Neural-network predictions for real and hypothetical materials (not simulated directly)

We ran ML-r2SCAN+rVV10 with HSE06 band edges on monolayer ZrS₃/NiTe₂ (remark: this method failed a lab check) and found that its Φ_Bn is 0.19 eV. We ran ML-r2SCAN+rVV10 with HSE06 band edges on monolayer GaS/Fe(110) (remark: this method failed a lab check) and found that its Φ_Bn is 0.74 eV. We ran ML-r2SCAN+rVV10 with HSE06 band edges on monolayer GaSe/Ag(111) (remark: this method failed a lab check) and found that its Φ_Bn is 0.59 eV. We ran ML-r2SCAN+rVV10 with HSE06 band edges on monolayer GaTe/Fe(100) (remark: this method failed a lab check) and found that its Φ_Bn is 0.70 eV. We ran ML-r2SCAN+rVV10 with HSE06 band edges on monolayer arsenene/Nb(110) (remark: this method failed a lab check) and found that its Φ_Bn is 0.86 eV. When monolayer MoS₂/IrO₂(110) is calculated with ML-r2SCAN+rVV10 with HSE06 band edges (remark: this method failed a lab check), the Φ_Bn is 1.25 eV. We ran ML-r2SCAN+rVV10 with HSE06 band edges on monolayer WSSe (S side down)/Co(0001) (remark: this method failed a lab check) and found that its Φ_Bn is 0.58 eV. We ran ML-r2SCAN+rVV10 with HSE06 band edges on monolayer SnO on Pd(110) (remark: this method failed a lab check) and found that its Φ_Bn is 2.19 eV. When monolayer ZrNCl/Rh(100) is calculated with ML-r2SCAN+rVV10 with HSE06 band edges (remark: this method failed a lab check), the Φ_Bn is 0.16 eV. When monolayer SnSe/RhTe₂ is calculated with ML-r2SCAN+rVV10 with HSE06 band edges (remark: this method failed a lab check), the Φ_Bn is 1.31 eV. When monolayer SnS₂/Cu(110) is calculated with ML-r2SCAN+rVV10 with HSE06 band edges (remark: this method failed a lab check), the Φ_Bn is 0.56 eV. We ran ML-r2SCAN+rVV10 with HSE06 band edges on monolayer GaS on Hf(10-10) (remark: this method failed a lab check) and found that its Φ_Bn is 1.76 eV. When monolayer HfS₂/NiAl(110) is calculated with ML-r2SCAN+rVV10 with HSE06 band edges (remark: this method failed a lab check), the Φ_Bn is 0.31 eV. When monolayer PtSe₂/RhTe₂ is calculated with ML-r2SCAN+rVV10 with HSE06 band edges (remark: this method failed a lab check), the Φ_Bn is 0.83 eV. We ran ML-r2SCAN+rVV10 with HSE06 band edges on monolayer PtS₂/Hf(0001) (remark: this method failed a lab check) and found that its Φ_Bn is 1.85 eV. When monolayer MoTe₂/NbN(100) is calculated with ML-r2SCAN+rVV10 with HSE06 band edges (remark: this method failed a lab check), the Φ_Bn is 0.32 eV. When monolayer GaTe on Ru(10-11) is calculated with ML-r2SCAN+rVV10 with HSE06 band edges (remark: this method failed a lab check), the Φ_Bn is 0.79 eV. When monolayer PbI2 on Y(0001) is calculated with ML-r2SCAN+rVV10 with HSE06 band edges (remark: this method failed a lab check), the Φ_Bn is 1.20 eV. We ran ML-r2SCAN+rVV10 with HSE06 band edges on monolayer MoSe₂/TiN(100) (remark: this method failed a lab check) and found that its Φ_Bn is 0.21 eV. When monolayer ZrS₃/Cu(100) is calculated with ML-r2SCAN+rVV10 with HSE06 band edges (remark: this method failed a lab check), the Φ_Bn is 0.25 eV. When monolayer MoSSe (S side down)/CoSi₂(111) is calculated with ML-r2SCAN+rVV10 with HSE06 band edges (remark: this method failed a lab check), the Φ_Bn is 0.77 eV. When monolayer arsenene on Sn(100) is calculated with ML-r2SCAN+rVV10 with HSE06 band edges (remark: this method failed a lab check), the Φ_Bn is 0.70 eV. When monolayer antimonene/Au(111) is calculated with ML-r2SCAN+rVV10 with HSE06 band edges (remark: this method failed a lab check), the Φ_Bn is 0.76 eV. When monolayer SnO/Pd(111) is calculated with ML-r2SCAN+rVV10 with HSE06 band edges (remark: this method failed a lab check), the Φ_Bn is 1.89 eV.